Machine-learning estimates, not calculations

monoclinic HfO2 [P21/c], Nb on Hf's site next to interstitial Hf | ML-estimated hybrid DFT (HSE06) | binding energy (positive if they attract) (Nb_Hf(-1) + Hf_i(+1) → Nb_Hf–Hf_i(0)) 1.34 eV
HZO (HfZrO4) [Pc], B-Ag pair (B_Zr–Ag_Hf), ordered mixed crystal | surrogate hybrid DFT (HSE06) (remark: shallow levels aren't counted) | transition level above valence band (+1/0) 0.78 eV